Estimates, from a fitted model

For each compound: ML-estimated IP [eV]; ML-estimated polycrystalline bulk modulus [GPa]; ML-estimated Debye characteristic temperature [K]; ML-estimated band-gap energy [eV]
Sr2GeTe2S6: 5.97 30 230 2.19
Na2CeP2: 3.39 43 311 0.98